Calculated results with some random noise added

Formula; Symmetry; Case; Functional; Remark; Result
Ga2O3; C2/m; Mo migration by the interstitial mechanism, β-phase, charge +2, unpaired electrons: 2; approximate DFT-HSE06; In r2SCAN a form with the displaced host atom further from the guest, or the host further rearranged, lies up to 0.3 eV below the lowest compact form; ΔEm ([0 1 0] direction) 1.45 eV
gallium monophosphide; -; Ga-vacancy-assisted migration of Ga-site Si, 2- charge state; approximate DFT-r2SCAN; -; energy barrier for three-dimensional migration 2.63 eV
α-quartz germanium(IV) oxide; -; interstitial Cl (Cl_i) diffusion, 1+ charge state; approximate DFT-r2SCAN; -; ΔEm ([0 0 1] direction) 0.66 eV
bixbyite diindium trioxide; -; interstitial Sn (Sn_i) diffusion, 4+ charge state; approximate DFT-HSE06; "In r2SCAN a form with the displaced host atom further from the guest, or the host further rearranged, lies up to 0.9 eV below the lowest compact form; The r2SCAN search in 320 sites also met a path whose top is at only about 1.4 eV; The lowest form's or the saddle's largest moves, in the smaller cell and then in HSE06, add up to over 0.8 Å, so HSE06's value is less sure"; energy barrier for three-dimensional migration 1.39 eV